These calculated values have been blurred a little, so none is exact

Crystal	Symmetry	System	Method	Remark	Result
α-quartz SiO2	-	Al on Si's site next to interstitial K	approximate HSE06	the host may rearrange around Al_Si–K_i(-2); some electrons of Al_Si–K_i(-2) may be the host's own; the host may rearrange around K_i(-1)	complex binding energy for total charge -2 0.33 eV
bulk 2H-WS2	-	first-neighbour pair formed by Cl substituting for S and Nb occupying one W site	approximate HSE06	-	binding energy (positive if they attract) (between neutral defects) 2.15 eV
wurtzite ZnO	-	Ag_int [+1]	approximate HSE06	-	hopping barrier for long-range diffusion (within the (0 0 1) plane) 0.57 eV
4H-SiC	-	complex of Al replacing a Si atom and an Al_Si substitution	approximate HSE06	-	neutral-state association energy -0.35 eV
diamond	-	interstitially diffusing Ge [0], unpaired electrons: 2	approximate r2SCAN	If the spin changes on the way, to 0 unpaired electrons, the barrier in r2SCAN could be as low as 7.22 eV, or lower if opposite spins part; If the spin changes on the way, to 0 unpaired electrons, the barrier in HSE06 could be as low as 7.20 eV, or lower if opposite spins part	activation energy for migration (in all three dimensions) 7.84 eV
wurtzite GaN	-	1NN complex of the Li-on-Ga substitution with Si on the Ga sublattice	approximate HSE06	-	ε(+1/0) above the valence band maximum 0.33 eV
zinc-blende ZnTe	-	interstitial O, q = 0	approximate HSE06	-	long-range migration barrier (in all three dimensions) 0.81 eV
Hf0.5Zr0.5O2 in hafnia's polar orthorhombic form, with Hf and Zr in alternate (001) planes	-	substitutional Si on the Hf site directly beside one Si atom in place of a host Hf atom	approximate HSE06	-	pair binding energy (Si_Hf(0) + Si_Hf(+1) → Si_Hf–Si_Hf(+1)) 1.26 eV
YF3	-	Ar in interstitial configuration carrying total charge 0, orthorhombic	approximate r2SCAN	In r2SCAN another form that isn't compact lies up to 0.2 eV below the one that the barrier counts from	energy barrier for diffusion (excluding formation) (along [0 1 0]) 0.8 eV
silicon	-	Ga on Si's site next to interstitial Li	approximate HSE06	-	binding energy (positive if they attract) (Fermi level at the valence band's top) 0.56 eV
zinc-blende GaAs	F-43m	Sn_Ga-Te_As complex	approximate HSE06	-	neutral binding energy -0.59 eV
cuprite Cu2O	-	interstitial Sb atoms [+1]	approximate r2SCAN	The lowest form's or the saddle's largest moves, in the smaller cell and then in HSE06, add up to over 0.8 Å, so HSE06's value is less sure; In HSE06, in the smaller cell, the end of a hop relaxed to below the form that HSE06's barrier counts from, so that barrier may be too low by about 0.2 eV	rate-limiting migration barrier (in all three dimensions) 0.37 eV
diamond-cubic Ge	Fd-3m	nearest-neighbor pair of phosphorus in place of one germanium atom and arsenic replacing a germanium atom	approximate HSE06	-	position of the +1/0 level above the VBM 0.32 eV
β-Si3N4	-	Ti at a Si site next to a V_N vacancy	approximate HSE06	-	binding energy (positive if they attract) (Ti_Si(0) + v_N(+1) → Ti_Si–v_N(+1)) 0.58 eV
bixbyite Sc2O3	-	mobile interstitial P carrying total charge -1	approximate r2SCAN	-	long-range migration barrier (in all three dimensions) 1.25 eV
InGaAs2	-	+2 state of Ta_i, ordered zinc-blende, unpaired electrons: 1	approximate r2SCAN	The search reached its limit of time before it had tried every likely hop, so a lower path is likelier than usual	migration energy (within the (0 0 1) plane) 0.63 eV